Estimates, from a fitted model

Columns: ML-estimated melting temperature [kelvin]; ML-estimated volume per atom [Å³]
Cs₂Se [#225], 921 46
WCu₅, 1336 12.5
KBe2F5, 806 13.1
ErNbMn2As2O11, 1454 13.0
Cl₃OAs, 288 25
F₆K₂NaY, 1247 16.4
Ga2Dy3, 1489 25
CdSeS6Mo, 839 23
Ho2Zr [P63/mmc], 1585 28
TlSr₃, 1046 42
Co₅Nb₃C₇, 1922 9.5
Pr3Al4H21, 945 9.4
BaFe₂Ge, 1326 21
CaCu₅SiNi₂, 1216 13.7
CuAlP2Se6 [P-31c], 912 23
Mn4Sn3Te, 1138 19.7